Estimated by a model fitted to DFT

- Sc2O3 [Ia-3], vanadium migration by the interstitial mechanism, bixbyite, charge 0: ML-predicted DFT-HSE06 migration barrier 1.61 eV
- SrTiO3 [I4/mcm], F_O bound to a nearest-neighbour O vacancy [+3], tetragonal: ML-estimated HSE06 diffusion barrier 0.59 eV
- WS2 [P63/mmc], Pd migration by the interstitial mechanism, bulk 2H, charge 0: ML-HSE06 long-range migration barrier 0.82 eV
- hexagonal La2O3, mobile interstitial Be in charge state 0: surrogate r2SCAN hopping barrier for long-range diffusion 1.13 eV
- wurtzite GaN, substitutional P on the N sublattice diffusing with a N vacancy [+3]: ML-predicted r2SCAN migration barrier 3.13 eV
- SiC, Ta_C bound to a nearest-neighbour C vacancy in the -2 charge state, 3C: surrogate r2SCAN diffusion barrier 4.42 eV
- rock-salt ZrN, Ca(N) diffusing via V(N): ML-estimated r2SCAN energy barrier for diffusion (excluding formation) 3.36 eV
- cuprite Cu2O, interstitial S atom [-2]: estimated r2SCAN migration barrier 0.35 eV
- GaP, +2 state of interstitial Si, zinc-blende: ML-r2SCAN diffusion barrier 1.16 eV
- CdTe [F-43m], 0 state of N interstitial, zinc-blende: estimated r2SCAN migration energy 0.81 eV
- Si3N4, +4 state of mobile interstitial Ti, β-phase: ML-r2SCAN long-range migration barrier 0.62 eV
- zinc-blende ZnSe, -2 state of C_Zn bound to a nearest-neighbour Zn vacancy: ML-predicted HSE06 rate-limiting migration barrier 2.18 eV
- ZnTe [F-43m], interstitial Br, q = +1, zinc-blende: estimated HSE06 migration enthalpy 0.75 eV
- SiO2 [P3221], F(i) in the +1 charge state, α-quartz: ML-r2SCAN energy barrier for diffusion (excluding formation) 1.14 eV
- θ-Al2O3, Cr interstitial in charge state +1: surrogate HSE06 migration barrier 0.4 eV
- SnO, As interstitial carrying total charge +1, tetragonal: surrogate HSE06 migration barrier 0.81 eV
- Y2O3, Hf atom at an interstitial site with charge +4, bixbyite: ML-r2SCAN diffusion barrier 2.07 eV